Source of all values: a machine-learned model estimating the named method's output, not calculations or measurements. Some random noise has been added.

For Cu on Ge's site next to Sb on Ge's site in diamond-cubic Ge (Fd-3m), surrogate HSE gives the Eb (positive if bound) for neutral pair from neutral constituents as 1.6 eV.
When an interstitial zirconium atom at the buried interface of Ga-covered Ge(001) (remark: an idealized interface) is treated with surrogate r²SCAN, the minimum segregation energy (interface minus semiconductor interior, at the most favourable site) is -3.0 eV.
The entry for the complex formed by a Na interstitial defect and substitutional Ag in diamond cubic Si records the surrogate HSE binding energy (positive if they attract) (between neutral defects) as 1.3 eV.
The segregation energy that surrogate r²SCAN assigns to nitrogen occupying one Si site where V meets Si(110) (remark: an idealized interface) is -3.4 eV.
Based on surrogate HSE, the pairing energy (energy released on pairing) for neutral pair from neutral constituents for the complex formed by substitutional tellurium and substitutional magnesium (Te_Ge–Mg_Ge) in diamond-cubic Ge (Fd3̄m) is estimated at about 2.5 eV.
Property: binding energy of the complex for neutral pair from neutral constituents (energy cost of separating the pair); system: a Sr_Ge-Hf_i pair in zinc-blende SiGe (F-43m, an ordered alloy); surrogate HSE value: about 3.09 eV.
Based on surrogate HSE, the association energy (positive means attraction) for neutral defects for C on O's site next to interstitial vanadium in monoclinic ZrO2 (P21/c) is estimated at 5.5 eV.
Based on surrogate r²SCAN, the relaxed separation work (lower of the values for leaving the impurity on the film or on the substrate) for ZrO$_{2}$(111) (baddeleyite structure) coated with Ir(111), with 0.56 ML of oxygen at the boundary (remark: not checked against measurements) is estimated at about 0.3 J m⁻².
